compound & symmetry & system & theory & remark & transition level ε(1+/0) measured from the VBM [eV] \\
\hline
rhombohedral GeInTe3 & No. 148 & iodine-on-tellurium substitution (I_Te) & ML-DD-RSH-CAM & further charges may be stable & 1.18 \\
trigonal Al3LuN4 & No. 156 & nitrogen-on-lutetium antisite (N_Lu) & ML-DD-RSH-CAM & further charges may be stable & 1.90 \\
orthorhombic Cs2Li3O4V & No. 72 & lithium self-interstitial (Li_i) & ML-r2SCAN with HSE06 band edges & further charges may be stable & 2.48 \\
cubic Na2O (sodium oxide) & No. 225 & copper in an interstitial position (Cu_i) & ML-DD-RSH-CAM & further charges may be stable & 5.61 \\
ZrMo2O8 & P213 & interstitial H & ML-r2SCAN with HSE06 band edges & further charges may be stable & 3.68 \\
triclinic Ca2O10Si2SnTi & No. 2 & bismuth-on-tin substitution (Bi_Sn) & ML-HSE06 & further charges may be stable & 2.23 \\
orthorhombic CuMgO4V & No. 63 & hydrogen in an interstitial position (H_i) & ML-HSE06 & further charges may be stable & 0.94 \\
monoclinic Co2Fe2GaInSb6 & No. 9 & antimony-on-cobalt antisite (Sb_Co) & ML-r2SCAN+rVV10 with HSE06 band edges & further charges may be stable & 0.58 \\
cubic BiP (bismuth phosphide) & No. 216 & missing bismuth atom (v_Bi) & ML-r2SCAN with HSE06 band edges & further charges may be stable & 0.39 \\
rhombohedral CuLaO2 & No. 166 & copper self-interstitial (Cu_i) & ML-r2SCAN with HSE06 band edges & further charges may be stable & 2.66 \\
trigonal CdCo2I2O12Sr & No. 149 & carbon-on-oxygen substitution (C_O) & ML-DD-RSH-CAM & further charges may be stable & 3.25 \\
monoclinic C13H15NO3 & No. 9 & nitrogen-on-hydrogen antisite (N_H) & ML-DD-RSH-CAM & further charges may be stable & 1.25 \\